A machine-learned model estimated all of the following values to approximate the stated functional; they are not calculations or measurements. Some random noise has been added.

Turning to a film of Sb(0001) on NiGe(011) with a sheet density of 1.1e15 silicon atoms per cm² at the interface (remark: not checked against measurements), the estimated r²SCAN relaxed work of separation (cost per unit area of detaching the film, with the impurity on the more favourable face) amounts to 0.3 J/m².
Note on the Mg(0001)/YF₃(010) junction incorporating chlorine impurities at 1.3e15 cm⁻² (remark: not checked against measurements): relaxed work of adhesion with estimated r²SCAN is 0.45 J/m².
The estimated r²SCAN result for the segregation energy per atom (most stable interface position minus a position inside the semiconductor) of the Y₅Sn₃/Si(001) heterointerface hosting an interstitial boron atom (remark: an idealized interface) is -3.29 eV.
Going by estimated HSE06, the E_bind for neutral pair from neutral constituents (positive = bound) for a vacancy of Ga next to W on Ga's site in zinc-blende GaAs (F-43m) should be 0.88 eV.
Estimated HSE06 complex binding energy (energy cost of separating the pair) for neutral pair from neutral constituents for substitutional C adjacent to substitutional vanadium in diamond cubic Si: 1.39 eV.
As for TaSi₂(0001) covered first with sulfur at an areal density of 5.1 nm^-2 and then with Ag(001) (remark: not checked against measurements), the interfacial work of separation (both surfaces relaxed, impurity retained by the one that binds it more strongly) with estimated r²SCAN comes out at about 0.7 J/m².
The estimated r²SCAN number for the interfacial work of separation of an overlayer of Ag(001) on V₂C(110) with carbon impurities at 1.1e15 cm⁻² at the buried interface (remark: not checked against measurements) is 0.6 J/m².
If estimated r²SCAN is used for the Al₃Sc(111)/Ti-terminated TiB₂(0001) junction incorporating silicon at a coverage of 0.12 ML (remark: not checked against measurements), the resulting relaxed adhesion energy (work per area to split the interface, minimized over which surface keeps the impurity) is 3.2 J/m².
As for the Au(111)-on-Ta₃N₅(011) interface carrying carbon impurities at 8.9e14 cm⁻² (remark: not checked against measurements), the work of separation (relaxed separated slabs minus the joined interface, per unit area, with the impurity on its preferred side) with estimated r²SCAN comes out at 0.59 J/m².
